Values estimated by a neural network for materials that may not exist

Task: estimate the ML-r2SCAN+rVV10 result for Rb2Y2In2TeS6 in P3m1, No. 156.
Answer: predicted band gap 0.9 eV